# Predictions of a model fitted to DFT for known or invented materials

Compound, Symmetry, System, Functional, Remark, Result
S3Si, P21/m, "H in an interstitial position (H_i), in the growth regime where the defect forms most readily", ML-r²SCAN+rVV10 with HSE06 band edges, further charges may be stable, formation energy with Fermi level in mid gap 1.55 eV
Hf12InSi3H2C6, Cm, -, ML-r²SCAN, -, plasma frequency 2.92 eV
interface between La (001) and CaCO3 (10−14), -, -, ML-r²SCAN+rVV10 with HSE06 band edges, -, electron barrier 1.86 eV
CuHfP2S6, C2, (0 0 1) surface, ML-r²SCAN+rVV10, -, ionization potential 5.97 eV
amorphous Si0.34C0.41N0.25 (ρ = 2.550 g/cm³), -, -, ML-r²SCAN+rVV10, a learned potential made the glass, Young's modulus 208 GPa
interface of AlxGa1−xSb (x = 0.0625) with Al0.375Ga0.625As0.125Sb0.875 grown on GaSb(001), -, -, ML-HSE06 with spin–orbit coupling, this method failed a lab check, electron barrier from the first layer into the second 0.17 eV
amorphous P92Ta8 oxide, -, -, ML-r²SCAN+rVV10, a learned potential made the glass, density 2.89 g/cm³
AlCuPd2, I4/mmm, -, ML-r²SCAN, -, shear modulus 63 GPa
amorphous Ga39Sb18Se43, -, -, ML-r²SCAN+rVV10, a learned potential made the glass, Young's modulus 42.3 GPa
AgF6RbZr, P21/c, -, ML-r²SCAN, -, bulk modulus 29.5 GPa
La3Mn2Ni2PPd, P1, -, ML-r²SCAN, -, formation energy -0.60 eV per atom
CaGeO8P2, C2/m, "neutral P vacancy (V_P), in the phosphorus-rich limit", ML-r²SCAN, -, formation energy 12.68 eV
AsBiCs2Yb2, P4mm, "Bi vacancy (V_Bi), in the growth regime where the defect forms most readily", ML-r²SCAN+rVV10 with HSE06 band edges, further charges may be stable, formation energy with Fermi level in mid gap 1.04 eV
TaRu/AlGaSb2 (001) contact, -, -, ML-r²SCAN with HSE06 band edges, this method failed a lab check, electron barrier 0.50 eV
Cs3Cu3F22LiY3, Cc, -, ML-r²SCAN, -, hole mass 30.7 m_e
amorphous Zr53Hf47 oxynitride with 18% N, -, -, ML-r²SCAN, a learned potential made the glass, static dielectric constant 24.2
F-43m GaN (100)/I4/mcm KInTe2 (211) junction, -, -, ML-r²SCAN+rVV10, this method failed a lab check, work of separation 1.66 J/m²
Bi2O6ZnZr, Cmc21, (1 1 0) surface, ML-r²SCAN, -, surface energy 0.69 J/m²
AlP2, Pna21, temperature: 300 K, ML-r²SCAN, -, isotopically pure lattice thermal conductivity 28.7 W/(m K)
Sc3Ru on amorphous Al2O3, -, -, ML-r²SCAN, a learned potential made the glass, unrelaxed work of separation 3.65 J/m²
amorphous Si49Ta40Hf11 oxide, -, -, ML-r²SCAN, a learned potential made the glass, static dielectric constant 8.8
I41/amd YSi2 (103)/Cmcm SnSe (111) Schottky contact, -, -, ML-r²SCAN+rVV10 with HSE06 band edges, this method failed a lab check, electron barrier 0.19 eV
Cu2InK2Mg3RbSe6, Cmme, -, ML-r²SCAN+rVV10, -, mean electron effective mass 0.54 electron masses
Li4LaV2AgO9, P-1, F on O's site, ML-r²SCAN with HSE06 band edges, further charges may be stable, transition level above valence band (0/-1) 3.72 eV
amorphous Si52La48 oxynitride with 20% N, -, -, ML-r²SCAN, a learned potential made the glass, formation energy -2.95 eV/atom
Cmcm KCuO2 (110)/Pnma MgB4 (100) junction, -, -, ML-r²SCAN+rVV10, this method failed a lab check, work of separation 1.30 J/m²
"amorphous TiO2-HfO2-Y2O3-Ta2O5 (35.6 mol% HfO2, 13.5 mol% Y2O3 and 9.2 mol% Ta2O5, balance TiO2)", -, -, ML-r²SCAN+rVV10, a learned potential made the glass, formation energy -3.53 eV/atom
TaPd3 on Ge(110), -, -, ML-r²SCAN, -, interface energy 0.42 J/m²
antifluorite K2S, -, K self-interstitial (K_i), ML-HSE06, further charges may be stable, transition level above valence band (+1/0) 3.32 eV
Na2TlBiBr6, R-3, -, ML-r²SCAN+rVV10, -, mean electron effective mass 0.78 electron masses
amorphous La2O3/Y2O3-doped SiO2 (13.9 mol% La2O3 and 6.6 mol% Y2O3), -, -, ML-r²SCAN, a learned potential made the glass, formation energy -3.21 eV/atom
Bi2Ca4Sb2Se3, C2/m, -, ML-HSE06, -, predicted band gap 0.33 eV